Surrogate-model predictions

At the estimated HSE06 level, a vacant nitrogen site beside arsenic substituting for silicon in β-Si3N4 shows a binding energy of the pair in charge state -2 of 1.97 eV.
At the surrogate HSE06 level, Nb on Ga's site next to a vacancy of Ga in β-Ga2O3 [C2/m] shows a stabilization energy of the pair in Nb_Ga(+2) + v_Ga(-1) → Nb_Ga–v_Ga(+1) of 1.51 eV.